Output of a DFT surrogate for known or invented materials (not calculations)

With ML-r2SCAN meta-GGA, we obtain for the Zn–Al antisite pair in Al3Zn (Pm-3m) (charge: 0) an energy cost of swapping two nearby atoms of 0.1 eV. Calculations on Pt2NiCu2Co (Imm2) with ML-r2SCAN meta-GGA yield an incompressibility of 211 GPa.